Estimates, from a fitted model

Columns: ML-estimated formation energy [eV/atom]; ML-estimated volume per atom [Å³ per atom]
U2Ni3 (Ia-3): -0.25 15.7
ErPo: -1.3 30
Y2.96Th0.04Ga5O12: -2.9 11.6
Ba2ThF8: -4.3 16.0
PuAl2H2O6: -2.8 10.1
PaI5: -1.0 43
LaCdPo: -1.0 31
Th2Al0.92Ga0.08H2.3: -0.54 17.5
UTlO3: -2.8 16.6
cubic Rb2NaPuCl6 (#225): -2.3 31